Surrogate-model predictions

4H-SiC, aluminum substituting for carbon complexed with nitrogen substituting for silicon
functional: ML-predicted HSE06 hybrid DFT
binding energy (positive if they attract) (Al_C(-1) + N_Si(0) → Al_C–N_Si(-1)): 2.14 eV

orthorhombic HfO$_{2}$ (Pca2$_{1}$, No. 29), carbon substituting for hafnium complexed with iodine substituting for oxygen
functional: surrogate HSE06 hybrid DFT
binding energy (positive if they attract) (C_Hf(-4) + I_O(0) → C_Hf–I_O(-4)): 3.28 eV

corundum Al$_{2}$O$_{3}$ (R$\bar{3}$c, No. 167), Va$_{O}$-mediated As$_{O}$ diffusion, q = +1
functional: ML-predicted r2SCAN meta-GGA
migration barrier: 3.07 eV